compound, symmetry, system, method, remark, result
ordered In0.5Ga0.5P, "P-4m2, tetragonal", Cr_In, "an ML model of the study of a defect (r2SCAN, against HSE06's band edges)", further charges may be stable, "energy of formation of the defect with the Fermi energy at the gap centre, in the growth limit that favours it 1.38 eV"
Y, "Fm-3m, cubic", dilute Sn solute, ML-r²SCAN, -, enthalpy of solution from the pure element -1.79 eV